# Estimates from a network trained on simulations for real and hypothetical materials (not simulated directly)

[ML-r²SCAN+U] Ba5Mn3Pt2O15 (R-3m): bulk modulus = 110 GPa
[ML-r²SCAN with HSE06 band edges] film of HfGa₃ on InGaAs₂ (110) (remark: this method failed a lab check): barrier height ΦBn = -0.10 eV
[ML-r²SCAN] hexagonal Ti₂GeWN₆ (P6̄c2, No. 188): formation energy = -0.77 eV atom⁻¹
[ML-r²SCAN] Ti3Pd5 on 6H-SiC(0001): interface energy E_int = 1.50 J/m2
[ML-r²SCAN+U] NaVSO3F4 (P21/m): formation energy = -2.47 eV atom⁻¹
[ML-r²SCAN] Sb₃Ti/ZrO₂ interface (remark: a learned potential made the glass): work per unit area to separate the interface without relaxation = 0.87 J/m2
[ML-r²SCAN+rVV10] Y5C2Br9 (P21/c): electron effective mass m* = 5.5 m_e
[ML-DD-RSH-CAM] orthorhombic Sr₂Mn₂O₄Te (Pnma, No. 62), oxygen vacancy (remark: further charges may be stable): (+1/0) thermodynamic transition level above the valence band edge = 0.92 eV
[ML-r²SCAN] monoclinic Bi₂Te₂O₅(TeO₃)₂ (P2₁/c, No. 14) (remark: without LO-TO splitting): maximum zone-center phonon frequency (no LO-TO splitting) = 767 cm-1
[ML-r²SCAN] hexagonal Hf₂RhSn₃ (P6/mmm, No. 191), (202̄1) surface plane: surface energy per unit area = 0.78 J/m2
[ML-r²SCAN] melt-quenched amorphous phosphorus silicon magnesium oxynitride (Si/(P+Si+Mg) = 0.35, Mg/(P+Si+Mg) = 0.29, N/(N+O) = 0.5) (remark: a learned potential made the glass): zero-frequency dielectric constant = 8.0
[ML-r²SCAN] rhombohedral La₅SnTe₄ (R3̄m, No. 166): intrinsic resistivity at 300 K = 35.7 μΩ-cm
[ML-r²SCAN] tetragonal YRhZn₃ (P4/nmm, No. 129): Drude plasma frequency = 4.31 eV
[ML-HSE] monoclinic BaSBr (P2₁/c, No. 14): predicted E_gap = 3.42 eV
[ML-r²SCAN] tetragonal Ag₂Bi₃ (P4/m, No. 83): bulk modulus = 51.7 GPa
[ML-RPBE] orthorhombic CoPd (Cmcm, No. 63), (061) surface plane: workfunction = 4.59 eV